## ZrNbHgC (P63mc)
ML-r²SCAN, quasi-harmonic to first order results
mean linear thermal expansion coefficient at 300 K from r2SCAN: 7.4 ×10⁻⁶ K⁻¹

## Ge–Si–O glass (17 at.% Ge, 16.3 at.% Si and 66.7 at.% O)
ML-r²SCAN+rVV10 results
remark: a learned potential made the glass
E: 55 GPa

## PdCu3/F-terminated diamond(001) stack
ML-r²SCAN with HSE06 band edges results
remark: this method failed a lab check
electron barrier height: 1.50 eV

## Si0.5625Ge0.34375Sn0.09375/AlP0.8125Sb0.1875 heterostructure, coherently strained to (001)-oriented AlP
ML-HSE06 + SOC results
remark: this method failed a lab check
conduction band discontinuity ΔEc (positive if higher in the second layer): -0.14 eV

## Mg4Ru7Sr6 (Im-3m)
ML-r²SCAN results
ρ(300 K): 61 μΩ·cm

## MgCuO2 (I-42d)
ML-r²SCAN results
electron band mass: 3.0 m_0

## amorphous As16In10Se68S6
ML-r²SCAN+rVV10 results
remark: a learned potential made the glass
mass density (ρ): 4.53 g/cm³

## Ta–Bi–Zn–O glass (21.9 at.% Ta, 7.6 at.% Bi, 2.2 at.% Zn and 68.3 at.% O)
ML-r²SCAN+rVV10 results
remark: a learned potential made the glass
formation energy relative to the pure elements: -2.66 eV per atom

## ordered Sr1.5Ca0.5NCl (Cm), evaluated at temperature T = 300 K
ML-r²SCAN results
isotopically pure κph: 2.99 W/m-K

## Mg2Mn3Ge (P4/mbm)
ML-r²SCAN results
predicted energy gap: 0.00 eV

## CaGa2Te2S2 (Cccm)
ML-r²SCAN+rVV10 results
electron band mass: 0.36 m_0

## AgBi5S8 (F-43m)
ML-r²SCAN and r²SCAN+rVV10 results
total (electronic + ionic) dielectric constant: 25.1

## Nb–In–O glass (17.5 at.% Nb, 15.5 at.% In and 67 at.% O)
ML-r²SCAN results
remark: a learned potential made the glass
static relative permittivity εr: 19.9

## Cs3Tl3Si2S6 (P21), thallium monovacancy (V_Tl), at the chemical potential limit most favorable to the defect
ML-r²SCAN+rVV10 with HSE06 band edges results
remark: further charges may be stable
defect formation energy E^f for a mid-gap Fermi level: -0.03 eV

## FeS (P3m1)
ML-r²SCAN results
direction-averaged coefficient of linear thermal expansion (CLTE) at 300 K: 8.8 ×10⁻⁶ K⁻¹

## a-Hf0.9Al0.1O1.95/4H-SiC gate stack
ML-r²SCAN with hybrid band edges results
remark: a learned potential made the glass; this method failed a lab check
electron barrier height: 0.94 eV